Provenance: each value below was estimated by a machine-learned model emulating the named method, and none was calculated or measured. Some random noise has been added.

In surrogate r²SCAN+rVV10, the impurity-modified work of separation associated with HfO2(101) (tetragonal zirconia structure) coated with Nb(110), with 0.56 ML of phosphorus at the boundary (remark: this method failed a lab check: a work of adhesion's change between two substrates) is 1.1 J/m².
Note on the Cl(i)–Ti(B) center in c-BN: binding energy of the complex for neutral defects (> 0 is attractive) with surrogate HSE06 is 4.05 eV.
[surrogate r²SCAN] The interfacial work of separation (both surfaces relaxed, impurity retained by the one that binds it more strongly) for N-ended Ta2N(11-21) (ε-Fe2N type) coated with AgMg(110), with chlorine at a coverage of 3/4 ML at the boundary (remark: not checked against measurements) is 0.4 J/m².
Surrogate r²SCAN predicts the work of separation (relaxed, with the impurity staying on whichever surface gives the lower energy) for an interface holding 9.3 atoms of titanium per square nanometre between Pd(001) and SnO2(110) (rutile type) (remark: not checked against measurements) to be about 2.60 J/m².
As for the Sb(0001)/KCl(001) (rock salt type) interface after the addition of 5.1e14 atoms/cm² of sulfur (remark: not checked against measurements), the work of separation after relaxation with surrogate r²SCAN comes out at about 0.0 J/m².
Note on Cr on Ge's site next to interstitial C in diamond-cubic Ge (Fd-3m): binding energy (> 0 is attractive) for neutral defects with surrogate HSE06 is 2.9 eV.
In this work, the segregation energy (best interface site versus semiconductor bulk, negative values favour pile-up) for ruthenium at an interstitial site at the interface of Si(111) with an overlayer of YRh (remark: an idealized interface) at the surrogate r²SCAN level is -2.3 eV.
In the surrogate r²SCAN description of substitutional carbon on the Si site at the interface between Sr and Si(111) (remark: an idealized interface), the interface segregation energy (referenced to the dopant inside the semiconductor, negative if the best interface site attracts it) is -0.5 eV.
Method: surrogate r²SCAN+rVV10; property: relaxed adhesion energy (work per area to split the interface, minimized over which surface keeps the impurity); structure: the Pb(001)/RhSi(110) (FeSi type) junction incorporating chlorine at 8.6 atoms per nm² (remark: this method has passed no lab check, and failed one on pairs that react); value: about 0.66 J/m².
Evaluating the interfacial work of separation for a film of Pt(111) on TiO2(110) (rutile structure) with oxygen impurities at 1.2e15 cm⁻² at the interface (remark: not checked against measurements) with surrogate r²SCAN gives 0.3 J/m².
We report the surrogate r²SCAN segregation energy per dopant atom for the Te_Si substitutional defect in the interfacial region of Ca/Si(100) (remark: an idealized interface) as -4.35 eV.
Going by surrogate HSE06, the binding energy for neutral defects (energy released on pairing) for a selenium–chromium defect pair (Se_O–Cr_Ce) in ceria (cerium dioxide) (Fm-3m, cubic) should be 2.6 eV.
Here the Eb (energy cost of separating the pair) for neutral defects for F on Te's site next to interstitial Pd in ZnTe (F-43m) is given by surrogate HSE06 as 0.6 eV.
Surrogate HSE06 puts the binding energy (positive if they attract) (between neutral defects) for the (Au<sub>Cu</sub>–Au<sub>i</sub>) defect complex in cuprite Cu<sub>2</sub>O at 0.8 eV.
Surrogate HSE06 puts the binding energy (positive if they attract) (between neutral defects) for the gold-nickel pair (Au_i–Ni_i) in tetragonal GeO2 at 2.4 eV.
